Output of a DFT surrogate for materials that may not exist (not simulated directly):

When the (100) surface of YTl3 (Pm-3m) is calculated with ML-r²SCAN+rVV10, the electron work function is 3.84 eV.